* GdCdZn2 (I-4m2), (100) surface: ML-r²SCAN surface energy 1.1 J/m2
* trigonal V₈In₄CN₃ (P3̄m1): ML-r²SCAN bulk modulus 142 GPa
* orthorhombic YCrB₄ (Pbam): ML-r²SCAN plasma frequency 0.8 eV
* orthorhombic ZnPt₃O₆ (Cmmm): ML-GW (G0W0@r2SCAN) estimated band gap 1.1 eV
* YbSnNaO6 (P312): ML-r²SCAN estimated band gap 0.4 eV
* rhombohedral RhF₃ (R3̄c), oxygen replacing fluorine (O_F): ML-r2SCAN with HSE06 band edges (remark: further charges may be stable) transition level above valence band (+1/0) 0.6 eV
* cubic PtIn₆Ge₂O₉ (Fm3̄m), chlorine replacing oxygen (Cl_O), defect formation energy minimized over growth conditions: ML-r2SCAN with HSE06 band edges (remark: further charges may be stable) formation energy with Fermi level in mid gap 1.0 eV
* GeNbO4 (Cc): ML-HSE06 estimated band gap 2.8 eV
* amorphous As69Ti16Al10La5 oxynitride with 34% N: ML-r²SCAN (remark: a learned potential made the glass) estimated gap with tail states 2.0 eV
* tetragonal NaLi₃Co₄H₁₆ (I4₁/amd): ML-HSE06 estimated band gap 2.4 eV
* amorphous (Bi₂O₃)₀.₃₂₈(TiO₂)₀.₅₄(Nb₂O₅)₀.₁₃₁: ML-r2SCAN with HSE06's shift (remark: a learned potential made the glass; this method failed a lab check) estimated Tauc gap 3.7 eV
* (NO2)ClO4 (C2/c): ML-HSE06 formation energy 0.0 eV/atom
* orthorhombic Ba₄LiAuO₆ (Cmcm), lithium antisite on the barium site (Li_Ba): ML-r2SCAN with HSE06 band edges (remark: further charges may be stable) transition level above valence band (+1/0) 0.3 eV
* trigonal Co₂Al₄O₉ (P3̄c1), interstitial silver atom (Agᵢ): an ML model of the study of a defect (r2SCAN, against HSE06's band edges) (remark: further charges may be stable) defect's formation energy in mid-gap, under the growth that favours it 7.6 eV
* triclinic Ba₃RaAm₂Sn₂O₁₂ (P1̄): ML-r²SCAN bulk modulus 135 GPa
* crystalline WAlC₂/a-Al₂O₃ gate stack, with 7 interfacial O atoms per nm²: ML-r²SCAN (remark: a learned potential made the glass; this method failed a lab check) effective work function 4.5 eV
* amorphous (La₂O₃)₀.₅₇(B₂O₃)₀.₄₃: ML-r²SCAN (remark: a learned potential made the glass) static dielectric constant 17
* amorphous Co62B33Hf5: ML-r²SCAN (remark: a learned potential made the glass; the modulus is about 15% above a fully relaxed glass's) Young's modulus 210 GPa
* cubic TiFeNi₄ (F4̄3m): ML-r²SCAN shear modulus 96 GPa
* MgI₂(0001)/Tl₂IrCl₆(111) [Fm3̄m]: ML-r2SCAN+rVV10 (remark: this method failed a lab check) work of separation 0.2 J/m²
* MoO₃(100)/HgF₂(100) stack: ML-r2SCAN+rVV10 with HSE06 band edges valence offset (film less substrate) -0.7 eV
* amorphous K24Se76: ML-r2SCAN+rVV10 (remark: a learned potential made the glass) formation energy -0.3 eV/atom
* tetragonal Cd₂SeTe (P4̄m2), arsenic replacing tellurium (As_Te), defect formation energy minimized over growth conditions: ML-r2SCAN+rVV10 with HSE06 band edges (remark: further charges may be stable) formation energy with Fermi level in mid gap 0.6 eV
* C20H16N2O8 (P-1), at 300 K: ML-r²SCAN isotopically pure lattice thermal conductivity 1.7 W/(m K)